Estimated by a model fitted to DFT

| compound | symmetry | case | theory | remark | result |
|---|---|---|---|---|---|
| c-indium sesquioxide | - | magnesium dopant on an indium site next to an oxygen antisite on the indium site | surrogate HSE06 | shallow levels aren't counted | (0/+) level relative to the valence band maximum 1.22 eV |
| HfZrO4 | Pc | Ag on Hf's site next to C on O's site, an ordered alloy | surrogate HSE06 | shallow levels aren't counted | (3+/5+) level relative to the valence band maximum 0.95 eV |
| 2H-MoS2 | P63/mmc | La on Mo's site next to Li on Mo's site | estimated HSE06 | shallow levels aren't counted | (3-/2-) level relative to the valence band maximum 1.38 eV |
| beta-Si3N4 | P63/m | vacancy of N next to interstitial O | estimated HSE06 | shallow levels aren't counted | (3-/-) level relative to the valence band maximum 4.81 eV |
| zincblende gallium(III) arsenide | F-43m | hydrogen interstitial next to the nickel interstitial | ML-HSE06 | shallow levels aren't counted | (-/+) level relative to the valence band maximum 0.82 eV |
| α-Al2O3 | R-3c | Be on Al's site next to P on O's site | ML-predicted HSE06 | shallow levels aren't counted | (0/2+) level relative to the valence band maximum 2.79 eV |
| α-gallium(III) nitride | - | interstitial nitrogen next to the oxygen interstitial | ML-predicted HSE06 | shallow levels aren't counted | (2+/3+) level relative to the valence band maximum 0.29 eV |
| hexagonal La2O3 | P-3m1 | N on O's site next to Sc on La's site | ML-estimated HSE06 | shallow levels aren't counted | (4+/5+) level relative to the valence band maximum 1.28 eV |
| cubic magnesia (MgO) | Fm-3m | lanthanum dopant on a magnesium site next to a tin dopant on a magnesium site | surrogate HSE06 | shallow levels aren't counted | (-/0) level relative to the valence band maximum 6.27 eV |
| 4H-silicon carbide | P63mc | platinum dopant on a silicon site next to interstitial carbon | ML-predicted HSE06 | shallow levels aren't counted | (2-/-) level relative to the valence band maximum 2.6 eV |
| α-quartz silicon dioxide | - | sulfur dopant on an oxygen site next to a zinc dopant on a silicon site | surrogate HSE06 | shallow levels aren't counted | (2-/-) level relative to the valence band maximum 4.3 eV |
| monoclinic zirconium oxide | P21/c | gallium dopant on a zirconium site next to a tungsten dopant on a zirconium site | ML-estimated HSE06 | shallow levels aren't counted | (2+/3+) level relative to the valence band maximum 0.17 eV |
| ferroelectric orthorhombic hafnium dioxide | - | manganese dopant on a hafnium site next to a nitrogen dopant on an oxygen site | ML-HSE06 | shallow levels aren't counted | (3+/4+) level relative to the valence band maximum 1.22 eV |
| rutile stannic oxide | - | magnesium dopant on a tin site next to the hydrogen interstitial | surrogate HSE06 | shallow levels aren't counted | (0/+) level relative to the valence band maximum 0.65 eV |
| hexagonal germanium oxide | - | barium dopant on a germanium site next to a nitrogen dopant on an oxygen site | ML-HSE06 | shallow levels aren't counted | (0/+) level relative to the valence band maximum 2.26 eV |
| monoclinic IGZO (InGaZnO4) | P2/m | cadmium dopant on an indium site next to interstitial oxygen, alloy in an ordered configuration | ML-predicted HSE06 | shallow levels aren't counted | (-/0) level relative to the valence band maximum 1.42 eV |